Surrogate-model predictions

hexagonal Co(0001)/Mo₃Ge(100) by surrogate r²SCAN+rVV10 → separation work 4.11 J/m²
CrO₂(110)/PdCoO₂(011̄2) by surrogate r²SCAN+rVV10 → separation work 1.9 J/m²
In(110)/CdAs₂(110) by surrogate r²SCAN+rVV10 (remark: this method failed a lab check: work of separation) → separation work 0.94 J/m²
Sc(0001)/CaMoO₄(001) interface by surrogate r²SCAN+rVV10 (remark: this method failed a lab check: a work of adhesion's change between two substrates) → ideal work of separation (W_sep) 3.3 J/m²
PdCu₃(110)/Lu(101̄1) by surrogate r²SCAN+rVV10 → separation work 4.01 J/m²
hexagonal NbN(101̄0)/Ge(100) by surrogate r²SCAN+rVV10 (remark: this method failed a lab check: work of separation) → separation work 1.58 J/m²
Fm-3m Pt(111) on P21/m Nb2Se3(10-1) by surrogate r²SCAN+rVV10 → separation work 1.59 J/m²
Sn(100)/Ta₃N₅(110) interface by surrogate r²SCAN+rVV10 (remark: this method failed its lab check) → ideal work of separation (W_sep) 0.91 J/m²